Rough figures, taken from calculations and perturbed at random.

What does approximate r2SCAN meta-GGA give for the (1+/2+) CTL above the VBM of As on N's site next to interstitial Li in wurtzite GaN (P63mc)? -0.43 eV.
Our approximate HSE06 hybrid DFT estimate of the (1-/0) CTL below the CBM for Si_i in diamond cubic silicon (Fd-3m, no. 227) is 0.16 eV.
Modelling P63mc BeO(11-20) on Pn-3m Ag2O(110) with approximate r2SCAN+rVV10 with HSE06 band edges, one finds that the valence-band edge of BeO above that of Ag2O is about -2.77 eV.
Note on R3m BaTiO3(11-20) on Cm AlGa3N4(010) [wurtzite (11-20)]: conduction-band edge of BaTiO3 above that of AlGa3N4 with approximate r2SCAN+rVV10 with HSE06 band edges is about -2.1 eV.
Approximate HSE06 + spin-orbit coupling predicts the conduction-band edge of Si0.59375Ge0.40625 above that of Si0.8125Ge0.1875 for the Si1−xGex (x = 0.1875)/Si1−xGex (x = 0.40625) interface, coherently strained to (001)-oriented Si to be 0.00 eV.
